Machine-learning estimates, not calculations

When substitutional Li on the Hf sublattice paired with a Li atom at an interstitial site in monoclinic HfO2 is calculated with surrogate HSE06 (remark: shallow levels aren't counted), the E(+2/+1) − E_VBM is 0.33 eV. We ran estimated HSE06 on O_Si–V_Si pair in charge state +2 in SiC (4H) and found that its activation energy for migration is 7.58 eV.